Q: What does ML-r2SCAN+rVV10 with HSE06 band edges give for RbErS2(10-14) [R-3m] on a MgO(100) [Fm-3m] substrate (remark: 4f levels left out)?
A: The Ev(film) - Ev(substrate) is 1.42 eV.

Q: What does ML-r2SCAN give for non-crystalline Ge32B35Se33 (at.%) (remark: a learned potential made the glass)?
A: The dielectric constant κ (static) is 15.5.

Q: What does ML-HSE06 + spin-orbit coupling give for SiGe (53.125% Ge)/Al0.3125Ga0.6875P0.625Sb0.375, pseudomorphic on InP(110) (remark: this method failed a lab check)?
A: The Ev(first layer) - Ev(second layer) is 0.23 eV.

Task: estimate the ML-r2SCAN with hybrid band edges result for amorphous P2Si2O9 on Ge (remark: a learned potential made the glass; this method failed a lab check).
Answer: Ec(insulator) - Ec(semiconductor) 4.47 eV

Q: What does ML-r2SCAN give for a film of RhSi on Ga2AsP(001)?
A: The γ_int is 1.33 J m⁻².

Q: What does ML-r2SCAN+U and HSE06 give for Mn2CoF6 (space group P21/c)?
A: The static k value is 6.47.

Task: estimate the ML-HSE06 result for amorphous Si94La6 oxynitride with 15% N (remark: a learned potential made the glass).
Answer: estimated gap with tail states 4.82 eV

Task: estimate the ML-r2SCAN result for Cd3Mn on amorphous ZrO2 (remark: a learned potential made the glass).
Answer: unrelaxed work of separation 0.59 J m⁻²

Q: What does ML-r2SCAN give for a neutral vacancy on the oxygen sublattice in Ba2TiTaO6 (space group Fm-3m) (O-rich conditions)?
A: The defect formation enthalpy ΔHf is 6.91 eV.

Q: What does ML-r2SCAN+rVV10 give for BaRh (space group C2/c)?
A: The plasma frequency is 2.49 eV.

Q: What does ML-r2SCAN give for the interface between crystalline Rh3TiN4 and a-Al2O3 (remark: a learned potential made the glass)?
A: The unrelaxed work of separation is 1.47 J m⁻².

Q: What does ML-r2SCAN give for a film of TiPdGe on GaSb(110)?
A: The γ_int is 0.77 J m⁻².

Task: estimate the ML-r2SCAN with hybrid band edges result for the interface between a-Sr0.5La0.5O1.5Sc0.17 and 4H-SiC (remark: a learned potential made the glass; this method failed a lab check).
Answer: Ec(insulator) - Ec(semiconductor) -0.15 eV

Q: What does ML-HSE06 give for Na3AlPo3 (space group I4/mcm)?
A: The estimated band-gap energy is 1.73 eV.

Q: What does ML-r2SCAN with HSE06's shift give for non-crystalline (Sc2O3)0.41(La2O3)0.37(P2O5)0.14(Li2O)0.08 (remark: a learned potential made the glass; this method failed a lab check)?
A: The estimated Tauc bandgap Eg is 5.52 eV.

Task: estimate the ML-r2SCAN+rVV10 with HSE06 band edges result for single-layer SnSe2 supported on Pd(110) (remark: this method failed a lab check).
Answer: Ec − EF at the interface 0.18 eV